Te migration by the vacancy mechanism in Y2Te3 (Fddd) (charge: -2, path: the easiest) was studied in ML-r2SCAN+rVV10 on a learned potential's paths, where its E_mig equals 1.70 eV.